Surrogate-model predictions

A complex of gallium in place of one oxygen atom and substitutional nitrogen on the oxygen sublattice in α-quartz SiO2 was studied in ML-HSE06 (remark: shallow levels aren't counted), where its transition level above valence band (-1/-2) equals 5.87 eV.
Within ML-HSE06, an extra Cr atom between lattice sites adjacent to a single Cl interstitial in C [Fd-3m] (remark: shallow levels aren't counted) is found to have a ε(+2/+1) referenced to the valence band edge of 1.21 eV.
One S atom in place of a host O atom and the Li_Al substitutional defect side by side in α-Al2O3 was studied in ML-estimated HSE06 (remark: shallow levels aren't counted), where its position of the +3/+2 level above the VBM equals 1.22 eV.
The nearest-neighbour configuration of the W-on-Al substitution and substitutional C on the N site in 2H-AlN was studied in ML-estimated HSE06 (remark: shallow levels aren't counted), where its ε(+1/0) above the valence band maximum equals 3.3 eV.
A single Si atom replacing N and Zn at a site normally held by Ga on neighbouring sites in wurtzite GaN [P63mc] was studied in ML-predicted HSE06 (remark: shallow levels aren't counted), where its energy of the -1/-2 transition above the valence band top equals 2.43 eV.
Beryllium substituting for hafnium paired with a cobalt interstitial in o-HfO2 [Pca21] was studied in surrogate HSE06 (remark: shallow levels aren't counted), where its -2/-3 thermodynamic level (from VBM) equals 5.49 eV.
Within ML-predicted HSE06, the Hf_Si-C_i complex in diamond cubic Si [Fd-3m] (remark: shallow levels aren't counted) is found to have an energy of the +1/0 transition above the valence band top of 0.34 eV.
Within surrogate HSE06, F on the N sublattice and Be at a site normally held by B side by side in cubic BN (remark: shallow levels aren't counted) is found to have a transition level for +1/0 relative to the VBM of 4.29 eV.